Learned estimates of DFT results for possibly hypothetical materials:

At the ML-r2SCAN level, the V–Ta exchange defect in Ta2V2C3 [C2/m, #12] (charge: 0) shows a close anti-site pair energy of 0.46 eV. According to ML-r2SCAN, the Ge–Mg exchange defect in Mg2GaGe [Amm2, #38] (charge: 0) has a close anti-site pair energy of 1.73 eV. According to ML-r2SCAN, the Bi–Ru exchange defect in BiRuO4 [P21/c, #14] (charge: 0) has a close anti-site pair energy of 1.91 eV. According to ML-r2SCAN, the Ga–Zr exchange defect in GaZr5 [P4/mmm, #123] (charge: 0) has a close anti-site pair energy of 0.79 eV. According to ML-r2SCAN, the Al–Si exchange defect in Al10Si9Au5 [P41212, #92] (charge: 0) has a close anti-site pair energy of 0.31 eV. At the ML-r2SCAN level, Ni and Sn on each other's sites in Sc2Ni2Sn [P4/mbm] (charge: 0) shows a close anti-site pair energy of 1.66 eV. According to ML-r2SCAN, Si and Ga on each other's sites in Ba2Ga3Si2 [C2/m] (charge: 0) has a close anti-site pair energy of 0.12 eV. At the ML-r2SCAN level, the Ag–Si exchange defect in Pu4U6Si5Ag15 [P-3m1, #164] (charge: 0) shows a close anti-site pair energy of 0.49 eV. At the ML-r2SCAN level, the Zr–Ti exchange defect in ordered Zr0.75Ti0.25O2 [P-1, #2] (charge: 0) shows a close anti-site pair energy of -0.06 eV. At the ML-r2SCAN level, Al and Zr on each other's sites in ZrFeAl4 [Pmma] (charge: 0) shows a close anti-site pair energy of 1.58 eV. According to ML-r2SCAN, the Rh–Fe exchange defect in FeRh2Zn [P4/mmm, #123] (charge: 0) has a close anti-site pair energy of 0.81 eV. According to ML-r2SCAN, the Ir–Mo exchange defect in D019 MoIr3 (charge: 0) has a close anti-site pair energy of 1.61 eV. According to ML-r2SCAN, the Rh–V exchange defect in Rh2VGa [I4/mmm, #139] (charge: 0) has a close anti-site pair energy of 1.30 eV. According to ML-r2SCAN, the Fe–Gd exchange defect in GdFeO4 [C2/c, #15] (charge: 0) has a close anti-site pair energy of 3.37 eV. According to ML-r2SCAN, the Dy–Sc exchange defect in SmDySc2O6 [P42/m, #84] (charge: 0) has a close anti-site pair energy of 0.86 eV. According to ML-r2SCAN, the Mg–Ga exchange defect in Mg3GaN [Pm-3m, #221] (charge: 0) has a close anti-site pair energy of 1.55 eV. According to ML-r²SCAN+rVV10, the Se–Nb exchange defect in Nb2Se [P4/nmm, #129] (charge: 0) has a close anti-site pair energy of 3.14 eV. At the ML-r2SCAN level, the Ag–Al exchange defect in Au3Ag2Al7 [R-3m, #166] (charge: 0) shows a close anti-site pair energy of 0.19 eV. At the ML-r²SCAN+rVV10 level, Bi and Se on each other's sites in Bi3Se4 [R-3m] (charge: 0) shows a close anti-site pair energy of 0.09 eV. At the ML-r2SCAN level, the Ir–Ca exchange defect in CaGa4Cu3Ir3 [Fmm2, #42] (charge: 0) shows a close anti-site pair energy of 3.04 eV. According to ML-r2SCAN, Ga and Rh on each other's sites in Dy4RhGa12 [Im-3m] (charge: 0) has a close anti-site pair energy of 1.68 eV. According to ML-r2SCAN, the Se–Si exchange defect in SiSe2 [I-42d, #122] (charge: 0) has a close anti-site pair energy of 4.92 eV. At the ML-r2SCAN level, the Bi–In exchange defect in In4SnBi [Pmma, #51] (charge: 0) shows a close anti-site pair energy of 0.09 eV. At the ML-r2SCAN level, Ta and Nb on each other's sites in TaNbSi2N6 [P21/c] (charge: 0) shows a close anti-site pair energy of -0.36 eV.